Predictions of a model fitted to DFT (not calculations).

Formula	Symmetry	System	Theory	Remark	Result
ZnPd₂CuO₆	Cmmm	-	ML-r²SCAN	-	ΔE_f -0.76 eV per atom
In₀.₁₈₇₅Al₀.₀₆₂₅Ga₀.₇₅Sb/InAs heterostructure grown on GaAs(110)	-	-	ML-HSE06+SOC	this method failed a lab check	band offset CBM(second layer) − CBM(first layer) -0.38 eV
largely disordered PbPd/HfSiO₄ stack, with 7 O/nm² at the interface	-	-	ML-r²SCAN	a learned potential made the glass; this method failed a lab check	effective metal work function 5.47 eV
ScZn/Si(110), with As segregated at the interface	-	-	ML-r²SCAN with HSE06 band edges	this method failed a lab check	electron barrier height 0.23 eV
ThSiBi₄Te₃S₇	Cm	neutral vacant Te site (VTe), Te-rich	ML-r²SCAN	-	defect formation energy 1.46 eV
amorphous Ge-Pb-O (cation ratio Ge:Pb = 65:35)	-	-	ML-r²SCAN+rVV10	a learned potential made the glass	dens. 5.72 g cm⁻³
Cs₃In₂BrO₉	P-31m	(2-1-12)-oriented surface, from the bulk band edges	ML-HSE	-	ionization potential 5.49 eV
CoCu₃	Pc	(110)-oriented surface	ML-r²SCAN	-	work function Φ 4.57 eV
amorphous Si₂₆.₉Sr₆.₉Ta₄.₆O₄₀N₂₁.₅	-	-	an ML model of a learned potential	-	dens. 3.74 g cm⁻³
AuPb₂/Si(001), with In segregated at the interface	-	-	ML-r²SCAN with HSE06 band edges	this method failed a lab check	electron barrier height 0.66 eV
Zr8Pt3Cu	C222	-	ML-r²SCAN	-	G 32.4 GPa
Pd5InSb	P4/mmm	-	ML-r²SCAN, quasi-harmonic to first order	-	average linear CTE at room temperature (r2SCAN) 12.6 10⁻⁶/K
Al₁₅In₅SnSb₃	P4mm	-	ML-r²SCAN, quasi-harmonic to first order	-	average linear CTE at room temperature (r2SCAN) 16.2 10⁻⁶/K
Y₂MgSe₄ spinel	-	Ga atom occupying a Mg lattice site (GaMg)	ML-HSE	further charges may be stable	(0/+) thermodynamic transition level above the valence band edge 2.03 eV
Sr₅Co₆Ga₆	Im-3m	-	ML-r²SCAN	-	ΔE_f -0.13 eV per atom
Ba4TiP4	P42/nmc	(102) surface, from the bulk band edges	ML-HSE	-	ionization potential 2.93 eV
InAlAs (In fraction 0.5)/InAsSb (Sb fraction 0.0625) heterostructure grown on AlAs₀.₂₅Sb₀.₇₅(001)	-	-	ML-HSE06+SOC	this method failed a lab check	band offset VBM(first layer) − VBM(second layer) -0.27 eV
AgFeO(SeO₃)	Ima2	-	ML-HSE	-	estimated E_gap 2.81 eV
Dy₂ThSi₄	Immm	-	ML-r²SCAN	-	electrical resistivity at 300 K 34.4 μΩ-cm
LaMnInTe3	Cmcm	-	ML-r²SCAN+rVV10	-	isotopically pure average lattice thermal conductivity at room temperature (r2SCAN, BTE) 0.58 W/mK
Fe₁₃O₂₀	I4₁/a	(001)-oriented surface	ML-r²SCAN	-	fluorine adsorption energy calculated with the r²SCAN functional 0.08 eV
Cu₂GeS₃(010) (Cc)/CeO₂(110) (Fm-3m) heterointerface	-	-	ML-r²SCAN+rVV10 with HSE06 band edges	-	band offset VBM(film) − VBM(substrate) 2.32 eV
Y₂Au₃Zn₉	Cmcm	-	ML-r²SCAN	-	plasma frequency 3.99 eV
Ca₂V₃O₈	P1	(010)-oriented surface, from the bulk band edges	ML-r²SCAN+U	-	ionization potential 4.75 eV
CdZnTe₂(100) (P-4m2) [zincblende (110)]/BaF₂(111) (Fm-3m) heterointerface	-	-	ML-r²SCAN+rVV10 with HSE06 band edges	-	band offset VBM(film) − VBM(substrate) 4.65 eV
Zr₁₂U₃Ge₈N₅	P1	-	ML-r²SCAN	-	ΔE_f -1.13 eV per atom
Cr6Cu7Pd4	I4/mmm	-	ML-r²SCAN	-	plasma frequency 2.82 eV
Ir₂Si(010) (Pnma) on NbFeSb(110) (F-43m)	-	-	ML-r²SCAN+rVV10 with HSE06 band edges	this method failed a lab check	electron barrier height 0.45 eV
MgGa₈	I4/mmm	-	ML-r²SCAN	-	plasma frequency 9.35 eV
La₅Co₅Ag₂O₈	P4mm	-	ML-r²SCAN	-	electrical resistivity at 300 K 49 μΩ-cm
YScO₃/LaAlO₃ heterostructure grown on BaSnO₃(001)	-	-	an ML model of a dielectric-dependent hybrid+SOC	this method failed a lab check	band offset VBM(first layer) − VBM(second layer) -0.13 eV
Ag₂Au₂Ga₃	C2/m	-	ML-revTPSS	-	ΔE_f -0.06 eV per atom